# Predictions of a model fitted to DFT for real and hypothetical materials (not simulated directly)

| formula | space group | system | theory | remark | result |
|---|---|---|---|---|---|
| Bi6FePd | I4/mmm | - | ML-r2SCAN meta-GGA | - | unscreened plasma frequency 4.24 eV |
| Mo3Au on an a-ZrO2 substrate | - | - | ML-r2SCAN meta-GGA | a learned potential made the glass | ideal work of separation with unrelaxed surfaces 1.97 J/m² |
| InSiTe3 | P-31m, trigonal | interstitial Cl (Cl(i)) | an ML model of the study of a defect (r²SCAN+rVV10, against HSE06's band edges) | further charges may be stable | ΔE_f of the defect at midgap under optimal growth conditions for its formation 1.58 eV |
| amorphous Si0.59Al0.26La0.15Ox | - | - | ML-r²SCAN with HSE06's shift | a learned potential made the glass; this method failed a lab check | predicted Tauc band gap 6.62 eV |
| Si0.5Ge0.5/Si0.6875Ge0.3125 on Si(110) | - | - | ML-HSE06 with spin–orbit coupling | this method failed a lab check | valence band offset (first layer relative to the second layer) 0.20 eV |
| junction between Ca0.5Pb0.5HfO3 and BiAlO3, (001) orientation, at the in-plane lattice constant of SrTiO3 | - | - | an ML model of a dielectric-dependent hybrid with spin–orbit coupling | this method failed a lab check | conduction band offset (second layer relative to the first layer) -2.05 eV |
| Th2As2Se | Pbcn, orthorhombic | - | ML-r²SCAN+rVV10 | - | bulk modulus B_0 95 GPa |
| C4H4N4O2Zn | P31c, trigonal | - | ML-r²SCAN+rVV10 | - | E_f -0.36 eV/atom |
| CaThB4C2 | R-3m, rhombohedral | - | ML-r2SCAN meta-GGA | - | unscreened plasma frequency 3.48 eV |
| amorphous Si0.54Al0.33Y0.13Ox | - | - | an ML model of a learned potential | - | specific mass 2.76 g/cm³ |
| amorphous Se0.59As0.17Sb0.15Ga0.09 | - | - | ML-r²SCAN+D3 | a learned potential made the glass | formation energy per atom -0.21 eV/atom |
| CuAl3PN5 | I-42m | - | ML-r²SCAN+rVV10 | - | E_f -1.13 eV/atom |